# Surrogate-model predictions for materials that may not exist (not calculations)

ML-HSE06+SOC run on Ga0.1875Al0.8125Sb/In0.6875Al0.3125As0.625P0.375 heterostructure (substrate: InAs(001)) (remark: this method failed a lab check) finished: band offset VBM(first layer) − VBM(second layer) = 0.5 eV
ML-r2SCAN+rVV10 run on two-layer ZrTeSe4 (remark: this method failed a lab check) finished: energy per unit area required to separate the layers = 0.27 J/m^2
ML-r2SCAN+rVV10 run on Mo3Ta24Cl2 (space group Pmma, No. 51) finished: E_f = -0.1 eV per atom
ML-r2SCAN run on Hf5NpSc8O25 (space group R-3, No. 148) finished: E_f = -3.8 eV per atom
ML-r2SCAN+rVV10 run on Pm-3m YMg(110) on Pm-3m BaSnO3(110) (remark: this method failed a lab check) finished: work per unit area to separate the interface into two free surfaces = 3.9 J/m^2
ML-DD-RSH-CAM with spin-orbit coupling run on Al21In4Ga7As32 (space group I-42m, No. 121) finished: predicted electronic band gap = 2.0 eV
ML-HSE06 run on Zn8Bi3Sb13(10-1) surface (space group P1, No. 1), from the bulk band edges finished: ionisation energy = 4.7 eV
ML-r2SCAN+rVV10 run on V(110)/single-layer InSe junction finished: unrelaxed W_sep = 4.7 J/m^2
ML-r2SCAN+rVV10 run on Cs2RbK3I6 (space group C2/m, No. 12) finished: modulus of rigidity (G) = 6 GPa
ML-r2SCAN+U run on Co3Sc2Ge3O12 (space group Ia-3d, No. 230), v(O)×, O-rich conditions finished: defect formation enthalpy ΔHf = 3.8 eV
ML-r2SCAN run on Lu3Ga5Si6C6O15 (space group Ia-3d) finished: effective mass of holes = 2.6 m_e
ML-r2SCAN run on ZrBe12CoB4N7 (space group F222, No. 22) finished: modulus of rigidity (G) = 158 GPa
ML-r2SCAN+rVV10 run on RuRhSb6(111) surface (space group P4_2/mcm, No. 132) finished: work function = 4.6 eV
ML-r2SCAN+rVV10 run on TaN(100)/single-layer phosphorene junction finished: unrelaxed W_sep = 3.0 J/m^2
ML-r2SCAN run on VCr3Rh4 (space group C2/m) finished: ħω_p = 3.2 eV
ML-r2SCAN run on BaLaSiSn (space group P2_1/m, No. 11) finished: intrinsic resistivity at 300 K = 96 μΩ-cm
an ML model of a dielectric-dependent hybrid+SOC run on PbTi0.25Zr0.75O3/Sr0.5Ba0.5HfO3 heterostructure (substrate: La0.5Bi0.5In0.5Y0.5O3(001)) (remark: this method failed a lab check) finished: band offset CBM(second layer) − CBM(first layer) = 1.6 eV
ML-r2SCAN+U and HSE06 run on FeScF5 (space group Immm, No. 71) finished: high-frequency dielectric constant = 2.1
ML-HSE06 run on BaCdO2(001) surface (space group Pnma, No. 62), from the bulk band edges finished: ionisation energy = 6.0 eV
ML-r2SCAN+rVV10 with HSE06 band edges run on Fm-3m Pt(100) on I-42d CdGeAs2(100) (remark: this method failed a lab check) finished: Schottky barrier height for electrons = 0.2 eV
ML-r2SCAN run on C15H13NO4(21-2) surface (space group P-1, No. 2), from the bulk band edges finished: ionisation energy = 5.6 eV
ML-r2SCAN run on ZrPdAl2 (space group P4/mmm, No. 123) finished: modulus of rigidity (G) = 68 GPa
ML-r2SCAN+rVV10 run on cubic InAs(110) on top of orthorhombic SrIn2O4(100) (remark: this method failed a lab check) finished: work per unit area to separate the interface into two free surfaces = 1.2 J/m^2
ML-r2SCAN+rVV10 with HSE06 band edges run on Rh(111)/single-layer GeSe junction (remark: this method failed a lab check) finished: Schottky barrier height for electrons = 0.8 eV